Values estimated by a neural network for materials that may not exist.

Pt-Bi compound Pt3Bi4 (space group No. 164) by ML-r2SCAN meta-GGA => plasma frequency 5.36 eV
ordered In0.2Al0.8Sb (space group No. 44), Mn_In, in the growth that favours it most by ML-r2SCAN+rVV10 with HSE06 band edges (remark: further charges may be stable) => formation energy with Fermi level in mid gap 0.26 eV
Ca-Al-Ni-Pd compound Ca3Al2NiPd9 (space group No. 2), (001) surface plane by ML-r2SCAN meta-GGA => work function 3.76 eV
amorphous In58Se42 by ML-r2SCAN meta-GGA (remark: a learned potential made the glass) => static dielectric constant 27.6
Sr2Fe3RuSi4 (space group P1) by ML-r2SCAN meta-GGA => plasma frequency 1.39 eV
Li3Ta2Zr3FeCo4Ge5 (space group No. 44) by ML-r2SCAN+rVV10 => formation energy -0.46 eV/atom
Nb(110)/Ta-terminated Ta2AlC(0001) by ML-r2SCAN+rVV10 (remark: this method failed a lab check) => work of separation 5.00 J/m²
La3Se4 on top of GaP(110) by ML-r2SCAN with HSE06 band edges (remark: this method failed a lab check) => electron barrier 1.03 eV
Ca3YSi4 (space group I4/mcm) by ML-r2SCAN meta-GGA => formation energy -0.62 eV/atom
Y-Sc-Ag compound Y2ScAg6 (space group No. 12), pair of Ag_Y and Y_Ag antisite defects, charge: 0 by ML-r2SCAN meta-GGA => energy to exchange two nearby atoms 1.41 eV
(100) ordered Cd0.5Zn0.5Se0.5S0.5 surface (space group No. 29), from the bulk band edges by ML-HSE06 hybrid DFT => ionization potential 6.42 eV
Cr(110) [Im-3m]/BaTiO3(010) [Amm2] by ML-r2SCAN+rVV10 with HSE06 band edges (remark: this method failed a lab check) => electron barrier 0.13 eV